Approximate values from a learned model for possibly hypothetical materials (not first-principles results)

compound & symmetry & theory & remark & result \\
\hline
a-HfO$_{2}$ covered by crystalline ZrAlN$_{2}$, interfacial oxygen 2 nm⁻² & - & ML-r2SCAN & a learned potential made the glass & ideal work of separation with unrelaxed surfaces 3.94 J m-2 \\
Sc$_{2}$SbSe & P6$_{3}$/mmc & ML-r2SCAN & - & plasma frequency 3.29 eV \\
amorphous As19S12Se31Te38 & - & ML-r2SCAN & a learned potential made the glass & static dielectric constant ε$_{0}$ 19.5 \\
Ta$_{3}$V$_{5}$Te$_{2}$C$_{4}$S$_{6}$ & P2/c & ML-r2SCAN+rVV10 & - & ΔH$_{f}$ -0.89 eV atom⁻¹ \\